# Predictions of a model fitted to DFT for real and hypothetical materials

| formula | symmetry | system | theory | remark | result |
|---|---|---|---|---|---|
| non-crystalline B0.65Si0.2Ge0.15O1.675 | - | - | ML-r²SCAN+rVV10 | a learned potential made the glass | Young modulus 32 GPa |
| Pt2GeSe6 | C2/m | - | ML-r²SCAN and r²SCAN+rVV10 | - | static dielectric constant κ 17 |
| LaAsN2 | R-3m | As self-interstitial (As_i) | ML-r²SCAN with HSE06 band edges | further charges may be stable | trap level Et − Ev (+1/0) 1.3 eV |
| La-Ni-Pb compound LaNiPb3 | Cmmm | - | ML-DFT-r2SCAN | - | estimated band gap 0.0 eV |
| LuIr2(111) (Fd-3m)/Ca4As2O(001) (I4/mmm) | - | - | ML-r²SCAN+rVV10 | this method failed a lab check | work of separation W_sep 2.0 J m⁻² |
| non-crystalline Al0.66Si0.28Zn0.06O1.61 | - | - | ML-r²SCAN+rVV10 | a learned potential made the glass | ΔE_form -3.0 eV/atom |
| titanium tantalum oxide TiTaO4 | P21/c | (11-1) surface plane | ML-r²SCAN+rVV10 | - | specific surface energy 1.2 J m⁻² |
| Zr-Co-In compound ZrCo5In | P4/mmm | - | ML-DFT-r2SCAN | - | E_form 0.0 eV/atom |
| barium nickel silicide BaNiSi2 | Cmcm | - | ML-DFT-r2SCAN | - | intrinsic resistivity at 300 K 38 uOhm cm |
| Cr2CoMo2F17 | P1 | - | ML-DFT-r2SCAN | without LO-TO splitting | top zone-centre optical mode 699 cm^-1 |
| Cu2MgGeSe4 | Pmn21 | Os on Cu's site, in the growth that favours it most | ML-r²SCAN with HSE06 band edges | further charges may be stable | formation energy with the Fermi level at midgap 3.1 eV |
| Sc2Ga5AlO12 | P21 | - | ML-DFT-r2SCAN | - | Tr(κL)/3 of the isotopically pure material at 300 K (BTE, r2SCAN functional) 12 W m-1 K-1 |
| Cs2K4In3Bi3Cl18 | P21/c | - | ML-r²SCAN+rVV10 | - | valence-band hole effective mass 1.1 m_0 |
| YScO3/PbSnO3 heterojunction on SrTiO3(001) | - | - | an ML model of a dielectric-dependent hybrid + SOC | this method failed a lab check | Ec(PbSnO3) - Ec(YScO3) -3.1 eV |
| non-crystalline Si0.82Zr0.13Al0.05O1.975 | - | - | ML-r²SCAN with HSE06's shift | a learned potential made the glass; this method failed a lab check | estimated Tauc bandgap Eg 6.1 eV |
| Ni4P3Se5 | R3 | - | ML-DFT-r2SCAN | - | compression modulus 100 GPa |
| Ni3O(OH)4 | P-3m1 | - | ML-DFT-HSE06 | - | estimated band gap 4.2 eV |
| HfO2 with a crystalline WZrN2 metal gate, with 4.5 interfacial O atoms per nm² | - | - | ML-DFT-r2SCAN | a learned potential made the glass; this method failed a lab check | effective work function of the metal on the dielectric 4.4 eV |
| FrHF | I4/mmm | - | ML-DFT-HSE06 | - | estimated band gap 6.2 eV |
| non-crystalline Ge0.28Te0.51Se0.21 | - | - | ML-r²SCAN+rVV10 | a learned potential made the glass | ΔE_form 0.0 eV/atom |
| La-Ni-Au-Y compound La2NiAuY | Pbam | - | ML-DFT-r2SCAN | - | Drude plasma frequency 2.5 eV |
| TlSbTeSe | R3m | - | ML-r²SCAN+rVV10 | - | valence-band hole effective mass 0.17 m_0 |
| LaSbTeSe2 | R3m | - | ML-r²SCAN+rVV10 | - | static dielectric constant κ 49 |
| R-3m KNdS2(0001) on Pnma YScO3(110) | - | - | ML-r²SCAN+rVV10 with HSE06 band edges | 4f levels left out | Ev(KNdS2) - Ev(YScO3) 1.5 eV |